formula & space group & method & bulk modulus K [GPa] \\
\hline
cubic CsNb$_{2}$O$_{6}$ & #227 & ML-r2SCAN & 123 \\
rhombohedral Li$_{5}$H$_{4}$F & #166 & ML-r²SCAN+U+rVV10 & 38.3 \\
monoclinic LiZr$_{4}$Sc$_{2}$SnBi$_{5}$ & #11 & ML-r²SCAN+rVV10 & 80 \\
monoclinic BaCuO(AsO$_{4}$) & #15 & ML-r2SCAN & 64 \\